Surrogate-model predictions

HfN(100) with a BaNb₄O₆(001) overlayer
functional: ML-r2SCAN+rVV10
work of separation: 1.94 J/m²

Ta₂C(0001) with a Fe₃Al(110) overlayer
functional: ML-r2SCAN+rVV10
work of separation: 4.8 J/m²

BaO(100) with a BaNb₂O₆(021) overlayer
functional: ML-r2SCAN+rVV10
work of separation: 0.56 J/m²

hexagonal Co(101̄1) with a ZrGe(001) overlayer
functional: ML-r2SCAN+rVV10
work of separation: 2.99 J/m²

P6/mmm ScB2(10-11) on Fm-3m LaTe(100)
functional: ML-r2SCAN+rVV10
work of separation: 1.98 J/m²

CuAu(110) with a VRh₃(110) overlayer
functional: ML-r2SCAN+rVV10
work of separation: 3.66 J/m²

Ca(111) on Ta2Si(112) (CuAl2 structure)
functional: ML-r2SCAN+rVV10
remark: this method has passed no lab check, and failed one on pairs that react
work of separation: 2.31 J/m²

BeO(0001)A with a Sr₂Ge(100) overlayer
functional: ML-r2SCAN+rVV10
work of separation: 1.3 J/m²